Machine-learning estimates for known or invented materials (not simulated directly).

With ML-r²SCAN+rVV10 shifted to the HSE06 gap, we obtain for As$_2$Ba$_5$OSe [P4/mmm] an index of refraction along c at a wavelength of 589 nm of 2.98.